Learned estimates of DFT results (not first-principles results):

When NiPd5Tl2H (space group P4/mmm) is calculated with ML-r2SCAN, the elastic constant (C11) is 200 GPa.
We ran ML-r2SCAN on NdRh2P2 (space group I4/mmm) and found that its lowest plasmon is 17.6 eV.
We ran ML-r2SCAN on Y2AuAl (space group P4/mmm) and found that its daylight through a 10 nm film is 24.2 %.
When a (213) slab of CdIn4O7 (space group I422) is calculated with ML-r2SCAN, the filled surface states above valence top is 0.380 eV.